Approximate values from a learned model (not first-principles results)

## SrMgO2 (space group Pmmn), (010) surface
ML-r2SCAN+rVV10 results
ionisation energy: 4.0 eV

## SnTe2 (space group P21/c), (001) surface
ML-r2SCAN+rVV10 results
ionisation energy: 5.3 eV

## Ni$_{4}$Sb$_{2}$O$_{9}$(100) slab (space group Pbcn, orthorhombic)
ML-r2SCAN+U+rVV10 results
ionisation energy: 6.0 eV

## Ba2ZnSi3O9 (space group P21/c), (001) surface
ML-r2SCAN results
ionisation energy: 5.8 eV

## Ag$_{2}$HgGeSe$_{4}$(010) slab (space group Pc, monoclinic)
ML-r2SCAN results
ionisation energy: 5.7 eV

## CaLaBTiO$_{6}$(010) slab (space group Pc, monoclinic)
ML-r2SCAN results
ionisation energy: 6.3 eV

## FeZrCl6 (space group P-31c), (0001) surface
ML-r2SCAN+rVV10 results
ionisation energy: 5.9 eV

## CsGaTe$_{2}$(001) slab (space group C2/c, monoclinic)
ML-r2SCAN+rVV10 results
ionisation energy: 4.6 eV

## CdAlAsS (space group R3m), (11-20) surface
ML-r2SCAN results
ionisation energy: 5.8 eV

## Rb$_{2}$ThO$_{3}$(10$\bar{1}$) slab (space group C2/m, monoclinic)
ML-r2SCAN+rVV10 results
ionisation energy: 3.4 eV

## In2AlAs3 (space group I-4m2), (001) surface
ML-r2SCAN results
ionisation energy: 5.0 eV

## InN (indium nitride) (space group Pbam, orthorhombic), (130) surface plane
ML-r2SCAN results
ionisation energy: 5.2 eV

## Si2TeS3 (space group P21/c), (10-1) surface
ML-r2SCAN+rVV10 results
ionisation energy: 5.9 eV

## RbAs(012) slab (space group P2$_{1}$2$_{1}$2$_{1}$, orthorhombic)
ML-r2SCAN+rVV10 results
ionisation energy: 2.0 eV

## Rb3Te6UY2(001) slab (space group C2/m, No. 12)
ML-r2SCAN+rVV10 results
ionisation energy: 1.3 eV

## CuAu$_{2}$O$_{4}$(100) slab (space group Cmmm, orthorhombic)
ML-r2SCAN results
ionisation energy: 6.3 eV

## La$_{8}$TeSe$_{2}$O$_{13}$(130) slab (space group Fdd2, orthorhombic)
ML-r2SCAN results
ionisation energy: 4.1 eV

## FeSbO$_{4}$ (iron antimonate) (space group Pmc2$_{1}$, orthorhombic), (100) surface plane
ML-r2SCAN results
ionisation energy: 7.3 eV

## Cs$_{3}$Al$_{3}$Se$_{2}$S$_{4}$(010) slab (space group C2/c, monoclinic)
ML-r2SCAN results
ionisation energy: 4.5 eV

## Ba$_{2}$V$_{3}$HP$_{6}$O$_{22}$($\bar{1}$11) slab (space group P$\bar{1}$, triclinic)
ML-r2SCAN results
ionisation energy: 5.1 eV

## Mg4P6N12Te (space group I-43m), (110) surface
ML-r2SCAN results
ionisation energy: 5.5 eV

## GdScS$_{3}$(011) slab (space group P$\bar{1}$, triclinic)
ML-r2SCAN results
ionisation energy: 6.4 eV

## Sr$_{15}$Cu$_{8}$PdO$_{24}$(11$\bar{1}$) slab (space group C2, monoclinic)
ML-r2SCAN+U results
ionisation energy: 3.5 eV

## TlAgTe(001) slab (space group P2$_{1}$/m, monoclinic)
ML-r2SCAN+rVV10 results
ionisation energy: 4.0 eV